Predictions of a model fitted to DFT for known or invented materials (not first-principles results).

formula, method, remark, volumetric mass density [g cm⁻³]
amorphous La27.7Al9.9Zr2O60.4, ML-r2SCAN+rVV10, a learned potential made the glass, 5.6
amorphous titanium-selenium (21 at.% Ti and 79 at.% Se), ML-r2SCAN+rVV10, a learned potential made the glass, 4.3
"amorphous germanium-antimony-tellurium (16 at.% Ge, 54 at.% Sb and 30 at.% Te)", ML-r2SCAN+rVV10, a learned potential made the glass, 5.9
"amorphous gallium-tellurium-sulfur (10 at.% Ga, 13 at.% Te and 77 at.% S)", ML-r2SCAN+rVV10, a learned potential made the glass, 3.0
"amorphous germanium-antimony-selenium (17 at.% Ge, 48 at.% Sb and 35 at.% Se)", ML-r2SCAN+rVV10, a learned potential made the glass, 5.5
amorphous Al52Si24Ti24 oxide, ML-r2SCAN+rVV10, a learned potential made the glass, 3.1
amorphous Hf53Al28Sc19 oxide, ML-r2SCAN+rVV10, a learned potential made the glass, 7.1
amorphous Ge10.5W10.2Sn7.5Ti1.8O70.1, ML-r2SCAN+rVV10, a learned potential made the glass, 5.1
amorphous W15.3Nb8.1Zr3.5O73.1, ML-r2SCAN+rVV10, a learned potential made the glass, 4.9
amorphous Bi27.2Al12.8O60, ML-r2SCAN+rVV10, a learned potential made the glass, 7.3
"amorphous barium-tin-tellurium-selenium (62 at.% Ba, 11 at.% Sn, 13 at.% Te and 14 at.% Se)", ML-r2SCAN+rVV10, a learned potential made the glass, 5.0
amorphous Ca23.5Hf17.7O58.8, ML-r2SCAN+rVV10, a learned potential made the glass, 5.9